{"formula": "GaGdZnGe", "sg": "R-3m", "xc": "ML-r2SCAN", "Drude plasma frequency [eV]": 3.24}
{"formula": "CuLu2Ga4", "sg": "Cm", "xc": "ML-r2SCAN", "Drude plasma frequency [eV]": 4.00}
{"formula": "Pt4Ru", "sg": "Cm", "xc": "ML-r2SCAN", "Drude plasma frequency [eV]": 5.08}
{"formula": "NbAg5Te3Rh3O21", "sg": "I-4", "xc": "ML-r2SCAN", "Drude plasma frequency [eV]": 0.75}
{"formula": "Sc2Co2Si2C", "sg": "C2/m", "xc": "ML-r2SCAN", "Drude plasma frequency [eV]": 3.13}
{"formula": "AlCu2GeTe4", "sg": "P-3", "xc": "ML-r2SCAN+rVV10, from the Fermi surface", "directionally averaged Drude plasma energy [eV]": 1.77}
{"formula": "Li2MgP", "sg": "Pnma", "xc": "ML-r2SCAN", "Drude plasma frequency [eV]": 2.40}
{"formula": "ZrBaP", "sg": "P-42m", "xc": "ML-r2SCAN+rVV10", "Drude plasma frequency [eV]": 2.22}
{"formula": "In2Pt5Ni", "sg": "I4/mmm", "xc": "ML-r2SCAN", "Drude plasma frequency [eV]": 3.39}
{"formula": "Cd4BaLi2", "sg": "I4/mmm", "xc": "ML-r2SCAN", "Drude plasma frequency [eV]": 4.31}
{"formula": "Fe6TiTe4S9", "sg": "Cmmm", "xc": "ML-r2SCAN", "Drude plasma frequency [eV]": 1.66}
{"formula": "InCuRu2Sc4", "sg": "R-3m", "xc": "ML-r2SCAN", "Drude plasma frequency [eV]": 4.12}
{"formula": "Bi2NiFe2Y7", "sg": "Immm", "xc": "ML-r2SCAN", "Drude plasma frequency [eV]": 1.74}
{"formula": "SnGa2Sb2", "sg": "P3", "xc": "ML-r2SCAN", "plasma energy ħω_p (r2SCAN) [eV]": 1.67}
{"formula": "TaYTe3", "sg": "C2/m", "xc": "ML-r2SCAN+rVV10", "Drude plasma frequency [eV]": 1.41}
{"formula": "GaAuTe2", "sg": "I-42d", "xc": "ML-r2SCAN+rVV10", "Drude plasma frequency [eV]": 0.90}
{"formula": "Zn3Hf4Sr6N9", "sg": "P312", "xc": "ML-r2SCAN", "Drude plasma frequency [eV]": 2.40}
{"formula": "Al3SnGe2Bi3", "sg": "P-3m1", "xc": "ML-r2SCAN", "Drude plasma frequency [eV]": 3.84}
{"formula": "Pt12TiMg3", "sg": "P4/mmm", "xc": "ML-r2SCAN", "Drude plasma frequency [eV]": 4.66}
{"formula": "Al4Ga2Ba3", "sg": "C2/m", "xc": "ML-r2SCAN", "Drude plasma frequency [eV]": 2.47}
{"formula": "SnLa2CaC", "sg": "P21/m", "xc": "ML-r2SCAN", "Drude plasma frequency [eV]": 0.60}
{"formula": "BiGdSr", "sg": "Fm-3m", "xc": "ML-r2SCAN+rVV10", "Drude plasma frequency [eV]": 2.38}
{"formula": "Ga4MgY5", "sg": "P4/mmm", "xc": "ML-r2SCAN", "Drude plasma frequency [eV]": 2.94}
{"formula": "SrPd4PtO", "sg": "I4/mmm", "xc": "ML-r2SCAN", "Drude plasma frequency [eV]": 3.08}